Surrogate-model predictions

ZrO2 in P21/c, interstitial Ti atom in the +3 charge state, monoclinic | estimated r2SCAN | kinetic barrier to long-range diffusion: 2.43 eV
Si2N2O in Cmc21, tin migration by the interstitial mechanism, orthorhombic, charge +4 | estimated HSE06 | migration barrier: 1.48 eV
AlAs in F-43m, interstitial Br atom carrying total charge +1, zinc-blende | ML-r2SCAN | activation energy for migration: 1.34 eV
CaF2 in Fm-3m, zirconium migration by the interstitial mechanism, fluorite-type, charge +4 | ML-estimated r2SCAN | rate-limiting migration barrier: 3.07 eV